Predictions of a model fitted to DFT (not simulated directly):

Ga2Au (1 0 3) (I4/mmm, #139) was studied in an ML model of the study of adsorption in HSE06+D4 (starting from r2SCAN's structures), where its adsorption energy of CO by HSE06+D4 equals -0.39 eV. Within ML-r2SCAN+rVV10, Zn4KAs2P (10-14) (R-3m, #166) is found to have an ionization energy of 3.73 eV. Ir12ReFe2 (1 3 0) (Cmcm, #63) was studied in ML-r²SCAN, where its surface energy equals 2.92 J/m². the CuAu(101)/spinel-type MgAl2O4(001) interface was studied in ML-r2SCAN+rVV10 (remark: this method failed a lab check), where its work of separation equals 0.72 J/m². Within ML-r2SCAN+rVV10 with HSE06 band edges, AuAl2(111)/1L SnS (remark: this method failed a lab check) is found to have an electron barrier of 0.85 eV. VMgBiO5 (P21/c, #14) was studied in ML-HSE06, where its estimated band gap equals 4.47 eV. ordered Gd2Sn0.5Ge0.5S (P2/m, #10) was studied in ML-HSE06, where its estimated band gap equals 0.00 eV. UCaRb2Te4 (P2/m, #10) was studied in ML-r2SCAN and r2SCAN+rVV10, where its electronic permittivity equals 5.66.